non-crystalline silicon barium oxynitride (Si<sub>0.87</sub>Ba<sub>0.13</sub>O<sub>1.014</sub>N<sub>0.571</sub>)
functional: ML-r²SCAN+rVV10
remark: a learned potential made the glass
Young's modulus: 100 GPa

amorphous Hf82Al11Mo7 oxide
functional: ML-r²SCAN+rVV10
remark: a learned potential made the glass
Young's modulus: 143 GPa

non-crystalline Zr<sub>0.48</sub>Al<sub>0.27</sub>Hf<sub>0.25</sub>O<sub>1.86</sub>
functional: ML-r²SCAN+rVV10
remark: a learned potential made the glass
Young's modulus: 146 GPa

amorphous Al67Si20B13 oxynitride with 59% N
functional: ML-r²SCAN+rVV10
remark: a learned potential made the glass
Young's modulus: 193 GPa

a-Zr<sub>0.59</sub>Nb<sub>0.18</sub>P<sub>0.18</sub>Si<sub>0.05</sub>
functional: ML-r²SCAN
remark: a learned potential made the glass; the modulus is about 15% above a fully relaxed glass's
Young's modulus: 120 GPa

amorphous Ti52Bi29Zr19 oxide
functional: ML-r²SCAN+rVV10
remark: a learned potential made the glass
Young's modulus: 97 GPa

a-Co<sub>0.44</sub>Ni<sub>0.33</sub>Mo<sub>0.23</sub>
functional: ML-r²SCAN
remark: a learned potential made the glass; the modulus is about 15% above a fully relaxed glass's
Young's modulus: 159 GPa

non-crystalline C<sub>0.5</sub>N<sub>0.33</sub>B<sub>0.17</sub> (3.079 g/cc)
functional: ML-r²SCAN+rVV10
remark: a learned potential made the glass
Young's modulus: 567 GPa

non-crystalline hafnium aluminum boron oxynitride (Hf<sub>0.72</sub>Al<sub>0.21</sub>B<sub>0.07</sub>O<sub>1.175</sub>N<sub>0.457</sub>)
functional: ML-r²SCAN+rVV10
remark: a learned potential made the glass
Young's modulus: 158 GPa

amorphous silicon aluminum niobium oxynitride (Al/(Si+Al+Nb) = 0.32, Nb/(Si+Al+Nb) = 0.12, N/(N+O) = 0.39)
functional: ML-r²SCAN+rVV10
remark: a learned potential made the glass
Young's modulus: 150 GPa

non-crystalline yttrium hafnium oxynitride (Y<sub>0.68</sub>Hf<sub>0.32</sub>O<sub>0.54</sub>N<sub>0.746</sub>)
functional: ML-r²SCAN+rVV10
remark: a learned potential made the glass
Young's modulus: 117 GPa

non-crystalline Ta<sub>0.46</sub>Bi<sub>0.33</sub>Ti<sub>0.21</sub>O<sub>2.06</sub>
functional: ML-r²SCAN+rVV10
remark: a learned potential made the glass
Young's modulus: 79 GPa

amorphous B22Se60As18
functional: ML-r²SCAN+rVV10
remark: a learned potential made the glass
Young's modulus: 17.0 GPa

amorphous Cu75Bi19Al6 oxide
functional: ML-r²SCAN+rVV10
remark: a learned potential made the glass
Young's modulus: 63 GPa

non-crystalline Bi<sub>0.57</sub>Sn<sub>0.43</sub>O<sub>1.71</sub>
functional: ML-r²SCAN+rVV10
remark: a learned potential made the glass
Young's modulus: 68 GPa

non-crystalline aluminum silicon yttrium boron oxynitride (Al<sub>0.57</sub>Si<sub>0.33</sub>Y<sub>0.08</sub>B<sub>0.02</sub>O<sub>1.317</sub>N<sub>0.232</sub>)
functional: ML-r²SCAN+rVV10
remark: a learned potential made the glass
Young's modulus: 132 GPa

non-crystalline Se<sub>0.46</sub>Ge<sub>0.28</sub>W<sub>0.26</sub>
functional: ML-r²SCAN+rVV10
remark: a learned potential made the glass
Young's modulus: 48.9 GPa

non-crystalline tellurium oxynitride (TeO<sub>1.405</sub>N<sub>0.396</sub>)
functional: ML-r²SCAN+rVV10
remark: a learned potential made the glass
Young's modulus: 44.5 GPa

non-crystalline Si<sub>0.37</sub>Ga<sub>0.34</sub>Zn<sub>0.19</sub>W<sub>0.1</sub>O<sub>1.74</sub>
functional: ML-r²SCAN+rVV10
remark: a learned potential made the glass
Young's modulus: 66 GPa

non-crystalline S<sub>0.49</sub>Sn<sub>0.32</sub>Ge<sub>0.19</sub>
functional: ML-r²SCAN+rVV10
remark: a learned potential made the glass
Young's modulus: 30.2 GPa

non-crystalline silicon boron yttrium oxynitride (Si<sub>0.74</sub>B<sub>0.21</sub>Y<sub>0.05</sub>O<sub>1.503</sub>N<sub>0.245</sub>)
functional: ML-r²SCAN+rVV10
remark: a learned potential made the glass
Young's modulus: 73 GPa

non-crystalline Si<sub>0.89</sub>B<sub>0.11</sub>O<sub>x</sub>
functional: ML-r²SCAN+rVV10
remark: a learned potential made the glass
Young's modulus: 59 GPa

non-crystalline silicon boron aluminum oxynitride (Si<sub>0.48</sub>B<sub>0.37</sub>Al<sub>0.15</sub>O<sub>0.816</sub>N<sub>0.616</sub>)
functional: ML-r²SCAN+rVV10
remark: a learned potential made the glass
Young's modulus: 117 GPa

non-crystalline Sn<sub>0.58</sub>Ga<sub>0.2</sub>In<sub>0.16</sub>Zn<sub>0.06</sub>O<sub>1.76</sub>
functional: ML-r²SCAN+rVV10
remark: a learned potential made the glass
Young's modulus: 125 GPa